{"formula": "β-Ga₂O₃(100) with a HfC overlayer", "xc": "ML-r2SCAN with HSE06 band edges", "remark": "this method failed a lab check", "Schottky barrier Φn [eV]": -0.02}
{"formula": "La₅ThSi₂Ir₂Au", "sg": "#164", "xc": "ML-r²SCAN", "remark": "without LO-TO splitting", "highest Γ-point phonon frequency [1/cm]": 210}